# Properties predicted by machine learning

- ordered GeHg0.5Zn0.5S2 in I-42m, #121, Hg_Zn defect, in the growth that favours it most: ML-r2SCAN with HSE06 band edges (remark: further charges may be stable) midgap formation energy 0.04 eV
- C20H17GeO in P-1, #2: ML-r2SCAN+rVV10 electron effective mass m* 5.1 mₑ
- Hf3Be4Bi2 in P-3m1, #164: ML-r2SCAN+rVV10 modulus of elasticity in shear 34.2 GPa
- Y4CuOSe6 in P6_3mc, #186, Cu_Y–Y_Cu double antisite, charge: 0: ML-r2SCAN energy cost of swapping two nearby atoms 1.58 eV
- interface between crystalline Mo3NbC4 and a-HfO2: ML-r2SCAN (remark: a learned potential made the glass) unrelaxed interfacial separation energy per unit area 1.34 J/m²
- MgV4Rh5 in P4/mmm, #123: ML-r2SCAN unscreened plasma frequency 4.24 eV
- BeBi6O12 in R3, #146: ML-r2SCAN, quasi-harmonic to first order r²SCAN orientation-averaged coefficient of linear thermal expansion at room temperature 9.0 ×10⁻⁶ K⁻¹
- MnFeGe2O6 in C2/c, #15, (010) slab, from the bulk band edges: ML-r2SCAN+U ionization potential 5.56 eV